| crystal | symmetry | case | method | remark | result |
|---|---|---|---|---|---|
| Fm-3m LiF(100) on C2/m As2Te3(001), fit 2 | - | - | ML-r2SCAN+rVV10 | this method failed a lab check | ideal work of separation (W_sep) 0.20 J/m2 |
| amorphous Zr74Te26 oxide | - | - | ML-DFT-r2SCAN | a learned potential made the glass | low-frequency dielectric constant 20.9 |
| dicalcium ruthenate | I4/mmm | - | ML-DFT-r2SCAN | - | ΔHf -2.33 eV/atom |
| LiGeBO4 | I-4 | point defect Al_Ge, under the most favorable growth conditions for the defect | ML-r2SCAN with HSE06 band edges | further charges may be stable | midgap formation energy 0.36 eV |
| strontium beryllium selenide Sr4BeSe5 | I-4 | temperature: 300 | ML-r2SCAN+rVV10 | - | direction-averaged phonon thermal conductivity of the isotopically pure crystal at 300 K from the Boltzmann transport equation with r2SCAN 1.45 W/(m·K) |
| Zr4Ta3Zn2Cu3 intermetallic | Pmmm | - | ML-DFT-r2SCAN | - | elastic shear modulus 48.2 GPa |
| beryllium indium sulfide Be5In4S11 | Pmn21 | - | ML-DFT-HSE06 | - | optical dielectric constant 5.36 |
| amorphous Si52Se48 | - | - | ML-DFT-HSE06 | a learned potential made the glass | predicted Eg excluding tail states 2.40 eV |
| BaCaBiSbO6 | P222 | - | ML-DFT-r2SCAN | - | electron effective mass m* 0.54 m₀ |
| EuYSi2O7 | P1 | - | ML-DFT-r2SCAN | - | predicted energy gap 0.44 eV |
| cesium nickel fluoride Cs3Ni2F7 | Cmmm | - | ML-DFT-HSE06 | - | predicted energy gap 6.08 eV |
| amorphous Mg24Nb5Sb71 | - | - | ML-r2SCAN+rVV10 | a learned potential made the glass | gravimetric density 5.54 g/cm^3 |
| silver scandium fluoride AgScF4 | C222 | Sc–Ag exchange defect, charge: 0 | ML-DFT-r2SCAN | - | swap energy ΔE_swap for two nearby atoms 1.73 eV |
| strontium manganese oxide SrMnO2 | C2/m | - | ML-r2SCAN+U | - | elastic shear modulus 47.4 GPa |
| La3CTe2 | P-3m1 | - | ML-DFT-r2SCAN | - | elastic shear modulus 35.2 GPa |
| Sb/AlGaAs2(001) metal-semiconductor junction | - | - | ML-DFT-r2SCAN | - | interface energy 0.67 J/m2 |